# Properties predicted by machine learning (not calculations)

an ML model of a learned potential run on a-As₃₀Te₆₁Se₉ (at.%) finished: density = 5.38 g cm⁻³
ML-DFT (r2SCAN) run on La₂LiPO₂ (space group P3m1) finished: ε∞ (r2SCAN) = 7.02
ML-DFT (r2SCAN) run on Pb₂Cu (space group Pnma) finished: estimated energy gap = 0.00 eV
ML-r²SCAN+rVV10 run on a-H₄₄Si₅₆ (mass density 1.988 g cm⁻³) (remark: a learned potential made the glass) finished: Young's modulus E = 65 GPa
ML-r²SCAN+rVV10 run on a-HfO₂–SiO₂–Ta₂O₅ (94.4 mol% HfO₂, 4.1 mol% SiO₂, 1.5 mol% Ta₂O₅) (remark: a learned potential made the glass) finished: density = 9.21 g cm⁻³
ML-r²SCAN+U and HSE06 run on NaCoAs₂O₇ (space group C2) finished: high-frequency dielectric constant = 3.60
ML-DFT (r2SCAN) run on Ba in Al at 500 K finished: grain boundary segregation free energy = -2.25 eV
ML-DFT (r2SCAN) run on scandium monoselenide/gallium arsenide (110) metal-semiconductor junction finished: areal energy density of the interface = 0.14 J/m²
ML-r²SCAN+rVV10 run on In(101) on MgWO4(−111) (wolframite structure) (remark: this method failed a lab check) finished: ideal work of separation = 0.41 J/m²
ML-DFT (r2SCAN) run on Cs3NaGe4 (space group Cmcm) finished: elastic shear modulus = 7.0 GPa
ML-r²SCAN+rVV10 run on VIrTe₄ bilayer (remark: this method failed a lab check) finished: W_sep = 0.413 J/m²
ML-DFT (r2SCAN) run on Tb₂Y₃Cr₅As₉N₆ (space group Pmc2₁) finished: bulk resistivity at room temperature = 87 μΩ-cm